# Surrogate-model predictions for materials that may not exist (not first-principles results)

ML-r²SCAN+rVV10 gives C12H18Cl3NO2Si2Ti (P-1) a formation energy of -0.46 eV/atom. ML-r²SCAN+rVV10 predicts that orthorhombic InI(010) grown on hexagonal GaS(0001) (remark: this method failed a lab check) has a work of separation of 0.24 J/m².